Surrogate-model predictions

{"compound": "ordered Hf₀.₅Zr₀.₅O₂", "space_group": "Pc, No. 7", "system": "aluminum–arsenic complex (Al(Zr)–As(Zr)), chemically ordered alloy", "method": "estimated DFT-HSE06", "remark": "shallow levels aren't counted", "transition level (2-/0) above E_v [eV]": 3.58}
{"compound": "InP", "system": "arsenic–magnesium complex (As(In)–Mg(In))", "method": "ML-predicted DFT-HSE06", "remark": "shallow levels aren't counted", "acceptor level (-/0) above E_v [eV]": 1.15}
{"compound": "m-HfO₂", "system": "niobium–silicon complex (Nb(Hf)–Si(O))", "method": "ML-estimated DFT-HSE06", "remark": "shallow levels aren't counted", "transition level (5+/7+) above E_v [eV]": 1.75}
{"compound": "C", "space_group": "Fd3̄m, No. 227", "system": "aluminum–iron complex (Al(C)–Feᵢ)", "method": "surrogate DFT-HSE06", "remark": "shallow levels aren't counted", "donor level (0/+) above E_v [eV]": 2.08}
{"compound": "GaAs", "system": "arsenic–iron complex (As(Ga)–Fe(Ga))", "method": "ML-estimated DFT-HSE06", "remark": "shallow levels aren't counted", "donor level (0/+) above E_v [eV]": 0.68}
{"compound": "monoclinic ZrO2", "space_group": "P21/c", "system": "Ba on Zr's site next to Zn on Zr's site", "method": "ML-DFT-HSE06", "remark": "shallow levels aren't counted", "transition level (4-/2-) above E_v [eV]": 2.51}
{"compound": "α-Al2O3", "space_group": "R-3c", "system": "Li on Al's site next to Mg on Al's site", "method": "estimated DFT-HSE06", "remark": "shallow levels aren't counted", "donor level (0/+) above E_v [eV]": 0.67}
{"compound": "wurtzite BeO", "space_group": "P6₃mc, No. 186", "system": "sulfur–nickel complex (S(O)–Niᵢ)", "method": "ML-DFT-HSE06", "remark": "shallow levels aren't counted", "transition level (2-/0) above E_v [eV]": 8.26}
{"compound": "HfSiO₄", "space_group": "I4₁/amd, No. 141", "system": "potassium–beryllium complex (K(Hf)–Beᵢ)", "method": "ML-DFT-HSE06", "remark": "shallow levels aren't counted", "donor level (0/+) above E_v [eV]": 0.98}
{"compound": "rutile SnO2", "space_group": "P42/mnm", "system": "S on O's site next to a vacancy of O", "method": "estimated DFT-HSE06", "remark": "shallow levels aren't counted", "transition level (6+/8+) above E_v [eV]": 0.12}
{"compound": "CaF2", "space_group": "Fm-3m", "system": "Y on Ca's site next to a vacancy of Ca", "method": "ML-DFT-HSE06", "remark": "shallow levels aren't counted", "acceptor level (-/0) above E_v [eV]": 1.51}
{"compound": "4H-SiC", "space_group": "P6₃mc, No. 186", "system": "carbon–antimony complex (C(Si)–Sb(Si))", "method": "ML-DFT-HSE06", "remark": "shallow levels aren't counted", "transition level (-/+) above E_v [eV]": 3.12}